Surrogate-model predictions

- CuZn(110) on Zr-terminated SrZrO$_3$(101): ML-estimated r2SCAN+rVV10 (remark: this method failed a lab check: a work of adhesion's change between two substrates) work of separation W$_{sep}$ 1.11 J/m²
- orthorhombic SrZnO$_2$(001) with a tetragonal ScPO$_4$(100) overlayer: ML-estimated r2SCAN+rVV10 work of separation W$_{sep}$ 1.97 J/m²
- tetragonal BaSrTi$_2$O$_6$(110) [perovskite (100)] with a trigonal Sc$_2$C(0001) overlayer: ML-estimated r2SCAN+rVV10 (remark: this method failed a lab check: work of separation) work of separation W$_{sep}$ 2.83 J/m²
- cubic InP(100) with a rhombohedral KTbS$_2$(10$\bar{1}$4) overlayer: ML-estimated r2SCAN+rVV10 work of separation W$_{sep}$ 0.74 J/m²
- orthorhombic InS(010) with a cubic HfW$_2$(111) overlayer: ML-estimated r2SCAN+rVV10 (remark: this method failed a lab check: work of separation) work of separation W$_{sep}$ 3.62 J/m²
- cubic Cu$_3$Au(111) with a cubic Fe$_4$N(111) overlayer: ML-estimated r2SCAN+rVV10 work of separation W$_{sep}$ 3.63 J/m²
- cubic AgBr(100) with an orthorhombic Sr$_2$Ta$_2$O$_7$(010) overlayer: ML-estimated r2SCAN+rVV10 work of separation W$_{sep}$ 0.5 J/m²
- R-3m Bi2Te3(0001) on R-3m Sb2Te2Se(0001): ML-estimated r2SCAN+rVV10 work of separation W$_{sep}$ 0.31 J/m²
- monoclinic BaTi$_2$O$_5$(001) with a cubic LaCd(100) overlayer: ML-estimated r2SCAN+rVV10 (remark: this method failed a lab check: work of separation) work of separation W$_{sep}$ 1.41 J/m²
- tetragonal MnPd(110) with a hexagonal Hf$_5$Ge$_3$(0001) overlayer: ML-estimated r2SCAN+rVV10 work of separation W$_{sep}$ 3.36 J/m²
- Pt(111) on Ta$_2$O$_5$(111): ML-estimated r2SCAN+rVV10 (remark: this method failed a lab check: a work of adhesion's change between two substrates) work of separation W$_{sep}$ 1.05 J/m²
- Fm-3m Cu(100) on Pm-3m CsPbCl3(100): ML-estimated r2SCAN+rVV10 (remark: this method failed a lab check: work of separation) work of separation W$_{sep}$ 0.66 J/m²
- rhombohedral NaNO$_3$(10$\bar{1}$1) with a rhombohedral CaPtF$_6$(01$\bar{1}$2) overlayer: ML-estimated r2SCAN+rVV10 work of separation W$_{sep}$ 0.48 J/m²
- CaCu5-type ThIr$_5$(0001) with a cubic ScB$_{12}$(111) overlayer: ML-estimated r2SCAN+rVV10 work of separation W$_{sep}$ 6.53 J/m²
- C15 MgCu$_2$(111) with a cubic NdSe(100) overlayer: ML-estimated r2SCAN+rVV10 work of separation W$_{sep}$ 1.68 J/m²
- L12 Ni$_3$Si(111) with a L12 HfIr$_3$(111) overlayer: ML-estimated r2SCAN+rVV10 work of separation W$_{sep}$ 4.66 J/m²
- Pmmn TaNi3(010) on I4/mmm Cs2HgO2(101): ML-estimated r2SCAN+rVV10 (remark: this method failed a lab check: work of separation) work of separation W$_{sep}$ 1.27 J/m²
- hexagonal Co(10$\bar{1}$1) with a bct Pa(110) overlayer: ML-estimated r2SCAN+rVV10 work of separation W$_{sep}$ 5.1 J/m²
- NiAs-type RhTe(10$\bar{1}$0) with a cubic MgAg(100) overlayer: ML-estimated r2SCAN+rVV10 work of separation W$_{sep}$ 1.5 J/m²
- Fd-3m LaNi2(110) on I4/mmm Ba2ZrS4(001): ML-estimated r2SCAN+rVV10 (remark: this method failed a lab check: work of separation) work of separation W$_{sep}$ 1.21 J/m²
- La(001) on TiO2(110) (rutile structure): ML-estimated r2SCAN+rVV10 (remark: this method failed a lab check: a work of adhesion's change between two substrates) work of separation W$_{sep}$ 2.45 J/m²
- cubic HfB$_{12}$(111) with a γ′-Cu$_3$Al(100) overlayer: ML-estimated r2SCAN+rVV10 work of separation W$_{sep}$ 4.08 J/m²
- half-Heusler ZrCoBi(100) with a tetragonal PaAs$_2$(001) overlayer: ML-estimated r2SCAN+rVV10 (remark: this method failed a lab check: work of separation) work of separation W$_{sep}$ 1.96 J/m²
- Tl(0001) on WSi$_2$(001): ML-estimated r2SCAN+rVV10 (remark: this method has passed no lab check, and failed one on pairs that react) work of separation W$_{sep}$ 1.52 J/m²
- cubic CoGa(111) with a hcp Tl(0001) overlayer: ML-estimated r2SCAN+rVV10 work of separation W$_{sep}$ 2.09 J/m²
- cubic Ca(100) with a tetragonal VNi$_3$(001) overlayer: ML-estimated r2SCAN+rVV10 work of separation W$_{sep}$ 2.36 J/m²
- tetragonal CdGeAs$_2$(100) with a trigonal Ti$_2$O(01$\bar{1}$1) overlayer: ML-estimated r2SCAN+rVV10 (remark: this method failed a lab check: work of separation) work of separation W$_{sep}$ 2.34 J/m²
- C2/m TaSb2(10-1) on I4/mcm BaTe2(100): ML-estimated r2SCAN+rVV10 (remark: this method failed a lab check: work of separation) work of separation W$_{sep}$ 0.61 J/m²
- antiperovskite Ti$_3$AlC(100) with an orthorhombic CrB(010) overlayer: ML-estimated r2SCAN+rVV10 work of separation W$_{sep}$ 6.58 J/m²
- Cmcm HfSi2(021) on R-3m RbHoS2(10-14): ML-estimated r2SCAN+rVV10 (remark: this method failed a lab check: work of separation) work of separation W$_{sep}$ 0.7 J/m²
- rhombohedral RbTmO$_2$(10$\bar{1}$4) with a hexagonal AcCl$_3$(10$\bar{1}$0) overlayer: ML-estimated r2SCAN+rVV10 work of separation W$_{sep}$ 0.59 J/m²
- rhombohedral NaScO$_2$(0001) with a L12 VIr$_3$(110) overlayer: ML-estimated r2SCAN+rVV10 (remark: this method failed a lab check: work of separation) work of separation W$_{sep}$ 0.79 J/m²